# Approximate values from a learned model for materials that may not exist (not simulated directly)

## P-6m2 WN(10-12) on F-43m BN(110)
ML-r²SCAN+rVV10 with HSE06 band edges results
remark: this method failed a lab check
electron barrier: 3.40 eV

## Fm3̄m ScAs(100)/I4/mmm Bi₂O₂Se(103) contact
ML-r²SCAN+rVV10 with HSE06 band edges results
remark: this method failed a lab check
electron barrier: -0.43 eV